Properties predicted by machine learning for known or invented materials (not first-principles results)

| Compound | Symmetry | System | Functional | Remark | Result |
|---|---|---|---|---|---|
| HoGa2AlO6 | C2/c | (110) surface, from the bulk band edges | ML-HSE06 | 4f levels left out | IP 7.99 eV |
| BeSiAs2 | I-42d | (110) surface | ML-RPBE | - | E_ads(H) from RPBE -0.20 eV |
| GaP0.8125As0.1875/InAs heterostructure on InAs0.375P0.625(001) | - | - | ML-HSE06 + spin-orbit coupling | this method failed a lab check | band offset CBM(InAs) − CBM(GaAs0.1875P0.8125) -0.44 eV |
| Ca2RhZn6 | P-3m1 | - | ML-r²SCAN | - | bulk resistivity at room temperature 26.8 μΩ·cm |
| Ti–In–Ge glass (24 at.% Ti, 15 at.% In and 61 at.% Ge) | - | - | ML-r2SCAN with HSE06's shift | a learned potential made the glass; this method failed a lab check | estimated E_Tauc 1.52 eV |
| P63mc GaN(10-10) on C2/c La2SiO5(10-1) | - | - | ML-r2SCAN+rVV10 with HSE06 band edges | - | band offset VBM(GaN) − VBM(La2SiO5) 1.41 eV |
| solid solution of rhodium in cobalt at a temperature of 400 K | - | - | ML-r²SCAN | - | ΔG_seg at grain boundaries -0.25 eV |
| Ga0.125Al0.875As/Ge heterostructure on Si0.84375Ge0.15625(110) | - | - | ML-HSE06 + spin-orbit coupling | this method failed a lab check | band offset CBM(Ge) − CBM(Al0.875Ga0.125As) 0.12 eV |
| La3Pd on amorphous SiO2 | - | - | ML-r²SCAN | a learned potential made the glass; this method failed a lab check | effective work function (EWF) 3.12 eV |
| amorphous Al59Ti27Sb14 oxide | - | - | an ML model of a learned potential | - | mass density 3.70 g/cm³ |
| P–Te glass (26 at.% P and 74 at.% Te) | - | - | ML-r2SCAN+rVV10 | a learned potential made the glass | mass density 5.18 g/cm³ |
| YZn on β-Ga2O3(010) | - | - | ML-r2SCAN with HSE06 band edges | this method failed a lab check | n-type Schottky barrier height 0.06 eV |
| Os(0001) on a CrB-type YSi(010) substrate | - | - | ML-r2SCAN+rVV10 | this method failed a lab check | work of interfacial separation per unit area 3.11 J/m^2 |
| film of P2_1/c MoO2(010) on Pm-3m CsAu(110) | - | - | ML-r2SCAN+rVV10 with HSE06 band edges | this method failed a lab check | n-type Schottky barrier height 0.80 eV |
| R-3m Bi2GeTe4(0001)/P6_3/mmc MoSe2(0001) junction | - | - | ML-r2SCAN+rVV10 | this method failed a lab check | interface separation energy 0.28 J/m^2 |
| Na2Ag2Te3S2 | C2/m | - | ML-r2SCAN+rVV10 | - | unscreened plasma frequency 2.69 eV |